Formula & Space group & Method & ρ·λ [×10⁻¹⁶ Ω m²] \\
\hline
MgCuZnAl & F4̄3m & ML-r²SCAN & 10 \\
Hf4Ir3Pd & Pm & ML-r²SCAN & 17 \\
YFe3Sb24Au3 & P-6m2 & ML-r²SCAN & 54 \\
Hf₂ScZn₁₀Sn & P6̄ & ML-r²SCAN & 19 \\
Ag₄Zn₃Al & I4/mmm & ML-r²SCAN & 10 \\
Ba₄ZnIn & C2/c & ML-r²SCAN & 53 \\
F8RhPtAu2 & P2/m & ML-r²SCAN & 46 \\
BaCo₄Si₆ & I4̄2m & ML-r²SCAN & 30 \\